formula & method & remark & Young's modulus E [GPa] \\
\hline
amorphous Al$_2$O$_3$-PbO-Nb$_2$O$_5$-Ta$_2$O$_5$ (molar ratio 26.1:50.7:20.1:3) & ML-r²SCAN+rVV10 & a learned potential made the glass & 57 \\
amorphous BaO-SnO$_2$ (molar ratio 59:41) & ML-r²SCAN+rVV10 & a learned potential made the glass & 53 \\
amorphous Bi80Nb10Ti7Al3 oxide & ML-r²SCAN+rVV10 & a learned potential made the glass & 48.9 \\
amorphous C$_{0.55}$H$_{0.45}$ (1.951 g/cc) & ML-r²SCAN+rVV10 & a learned potential made the glass & 158 \\
amorphous Ge$_{85}$Ag$_{15}$ & ML-r²SCAN+rVV10 & a learned potential made the glass & 70 \\
amorphous Al$_2$O$_3$-La$_2$O$_3$-Nb$_2$O$_5$ (molar ratio 47:34:19) & ML-r²SCAN+rVV10 & a learned potential made the glass & 97 \\
amorphous As$_{39}$Pb$_{29}$Te$_{27}$Se$_5$ & ML-r²SCAN+rVV10 & a learned potential made the glass & 24.7 \\
amorphous Fe63Ti24In13 & ML-r2SCAN & a learned potential made the glass; the modulus is about 15% above a fully relaxed glass's & 106 \\